1. a-SiO2-TiO2-La2O3 (molar ratio 55.7:30.7:13.6): an ML model of a learned potential density 3.80 g/cm³
2. a-Ge0.85Y0.15O1.17N0.5: an ML model of a learned potential density 4.15 g/cm³
3. amorphous Ge44Sb15Si41: an ML model of a learned potential density 4.54 g/cm³
4. amorphous Si6Ge7Se71S16: an ML model of a learned potential density 3.53 g/cm³
5. amorphous As39Ge16Ga5Te33Se7: an ML model of a learned potential density 5.01 g/cm³
6. a-Ta0.43Y0.35Si0.22O1.26N0.52: an ML model of a learned potential density 6.09 g/cm³
7. a-Ta2O5-Ga2O3-MgO (molar ratio 67:21.7:11.3): an ML model of a learned potential density 6.03 g/cm³
8. a-Si0.93Ta0.07O1.43N0.4: an ML model of a learned potential density 2.86 g/cm³
9. amorphous As22Ge23Se43S12: an ML model of a learned potential density 3.99 g/cm³
10. amorphous As24Si17S59: an ML model of a learned potential density 2.31 g/cm³
11. a-Si0.55Y0.28Ta0.17O1.1N0.57: an ML model of a learned potential density 4.56 g/cm³
12. a-Se59Si23Te18: an ML model of a learned potential density 3.70 g/cm³